Surrogate-model predictions

Pnnm CuSe2(101) on Fm-3m NdTe(100) / surrogate r2SCAN+rVV10 / work of interfacial separation 1.53 J m-2
I4/mmm WSi2(110) on Pnma NaMgF3(010) / surrogate r2SCAN+rVV10 (remark: this method failed a lab check: work of separation) / work of interfacial separation 0.67 J m-2
cubic KF(100) on orthorhombic SrCO₃(101) / surrogate r2SCAN+rVV10 / work of interfacial separation 0.54 J m-2
W(110) (Im3̄m) on orthorhombic ScSi(111) / surrogate r2SCAN+rVV10 / work of interfacial separation 4.36 J m-2
rhombohedral Bi(011̄2) on cubic MgO(100) / surrogate r2SCAN+rVV10 (remark: this method failed a lab check: work of separation) / work of interfacial separation 0.32 J m-2
cubic Co₂FeAl(110) on tetragonal ZnSnAs₂(110) / surrogate r2SCAN+rVV10 (remark: this method failed a lab check: work of separation) / work of interfacial separation 2.37 J m-2
cubic CoSi₂(110) on cubic TaIr₃(100) / surrogate r2SCAN+rVV10 / work of interfacial separation 5.02 J m-2
hexagonal Ta₃AlC₂(0001) on cubic Co₂MnSi(111) / surrogate r2SCAN+rVV10 / work of interfacial separation 5.09 J m-2
hexagonal Nb₄AlC₃(0001) on cubic ZnS(110) / surrogate r2SCAN+rVV10 (remark: this method failed a lab check: work of separation) / work of interfacial separation 2.54 J m-2
Fd-3m YNi2(100) on P4mm BaTiO3(100) / surrogate r2SCAN+rVV10 (remark: this method failed a lab check: work of separation) / work of interfacial separation 2.62 J m-2
La(001)/NbC(110) / surrogate r2SCAN+rVV10 (remark: this method has passed no lab check, and failed one on pairs that react) / work of separation (WoS) 3.51 J m-2
cubic CaO(100) on cubic Na₂S(111) / surrogate r2SCAN+rVV10 / work of interfacial separation 0.39 J m-2